Estimated by a model fitted to DFT

| Compound | Theory | Remark | Result |
|---|---|---|---|
| Pm-3n V3Sb(110) on P-4m2 InGaAs2(100) [zincblende (110)] | estimated r²SCAN+rVV10 | this method failed a lab check: work of separation | separation work 3.65 J/m2 |
| film of orthorhombic Co2Si(101) on hexagonal NbSi2(0001) | estimated r²SCAN+rVV10 | - | separation work 4.69 J/m2 |
| film of hexagonal Ru2B3(10-10) on trigonal SrMg2As2(10-11) | estimated r²SCAN+rVV10 | this method failed a lab check: work of separation | separation work 1.5 J/m2 |
| film of tetragonal Y2BiO2(001) on cubic Laves phase PrPt2(111) | estimated r²SCAN+rVV10 | - | separation work 2.48 J/m2 |
| Pm-3m HoRh(110) on P2/c ScTaO4(010) | estimated r²SCAN+rVV10 | this method failed a lab check: work of separation | separation work 1.66 J/m2 |
| film of tetragonal CuAu(110) on orthorhombic ZrPtGe(001) | estimated r²SCAN+rVV10 | - | separation work 3.13 J/m2 |
| ZrO2-ended BaZrO3(001) with a K(110) overlayer | estimated r²SCAN+rVV10 | this method failed a lab check: a work of adhesion's change between two substrates | ideal work of separation (W_sep) 0.63 J/m2 |
| Pnnm CrB4(001) on Cmc21 Zn2PN3(100) | estimated r²SCAN+rVV10 | this method failed a lab check: work of separation | separation work 2.06 J/m2 |
| R-3m Y2C(0001) on I41/amd MoB(001) | estimated r²SCAN+rVV10 | - | separation work 3.48 J/m2 |
| film of fcc Rh(111) on cubic LaNi2(100) | estimated r²SCAN+rVV10 | - | separation work 3.86 J/m2 |
| film of tetragonal TiAlN2(110) [rock salt (100)] on cubic LiZn(100) | estimated r²SCAN+rVV10 | - | separation work 1.95 J/m2 |
| film of rhombohedral B13C2(0001) on cubic LaRh2(111) | estimated r²SCAN+rVV10 | - | separation work 4.26 J/m2 |
| film of cubic Yb(100) on orthorhombic Bi2SiO5(100) | estimated r²SCAN+rVV10 | this method failed a lab check: work of separation | separation work 2.68 J/m2 |
| film of L12 VRh3(111) on fluorite-type HgF2(100) | estimated r²SCAN+rVV10 | this method failed a lab check: work of separation | separation work 2.72 J/m2 |
| film of hexagonal Pm(0001) on tetragonal Mo3B2(100) | estimated r²SCAN+rVV10 | - | separation work 3.6 J/m2 |
| film of cubic Ca(111) on wurtzite-stannite Cu2MgSiSe4(010) | estimated r²SCAN+rVV10 | this method failed a lab check: work of separation | separation work 1.67 J/m2 |
| film of ZrSi2-type HfGe2(021) on rhombohedral KNdS2(0001) | estimated r²SCAN+rVV10 | this method failed a lab check: work of separation | separation work 0.38 J/m2 |
| film of tetragonal V5Si3(110) on antifluorite Mg2Si(110) | estimated r²SCAN+rVV10 | this method failed a lab check: work of separation | separation work 2.44 J/m2 |
| ε-TaN-structured TaN(10−11) with an Al(111) overlayer | estimated r²SCAN+rVV10 | this method has passed no lab check, and failed one on pairs that react | ideal work of separation (W_sep) 2.51 J/m2 |
| film of cubic Ir(110) on tetragonal NbPd3(101) | estimated r²SCAN+rVV10 | - | separation work 6.21 J/m2 |
| film of CsCl-type PrCd(110) on scheelite-type CaZnF4(001) | estimated r²SCAN+rVV10 | this method failed a lab check: work of separation | separation work 1.31 J/m2 |
| film of anti-ThCr2Si2-type Gd2BiO2(001) on cubic CdSe(100) | estimated r²SCAN+rVV10 | this method failed a lab check: work of separation | separation work 1.86 J/m2 |
| film of hexagonal Co(10-10) on cubic NbC(100) | estimated r²SCAN+rVV10 | - | separation work 2.86 J/m2 |
| film of cubic Lu2Ti2O7(100) on tetragonal Sr4As2O(001) | estimated r²SCAN+rVV10 | - | separation work 0.93 J/m2 |
| film of tetragonal Nb5Se4(110) on cubic MgAu(100) | estimated r²SCAN+rVV10 | - | separation work 1.42 J/m2 |
| film of monoclinic Hf2Te(001) on cubic LaZn(110) | estimated r²SCAN+rVV10 | - | separation work 1.38 J/m2 |
| Pm-3m YPt3(100) on F-43m InSb(100) | estimated r²SCAN+rVV10 | this method failed a lab check: work of separation | separation work 2.64 J/m2 |
| Fm-3m TiC(100) on Pnma Cs2S(001) | estimated r²SCAN+rVV10 | this method failed a lab check: work of separation | separation work 0.42 J/m2 |
| film of hexagonal BeO(0001)A on rhombohedral KPrTe2(0001) | estimated r²SCAN+rVV10 | - | separation work 0.54 J/m2 |
| film of InSe(0001) (P-6m2) on hexagonal MoS2(0001) | estimated r²SCAN+rVV10 | - | separation work 0.25 J/m2 |
| film of hexagonal Mg(10-10) on cubic TiC(100) | estimated r²SCAN+rVV10 | - | separation work 1.73 J/m2 |
| film of tetragonal SrMoO4(001) on rhombohedral NaInSe2(01-12) | estimated r²SCAN+rVV10 | - | separation work 0.36 J/m2 |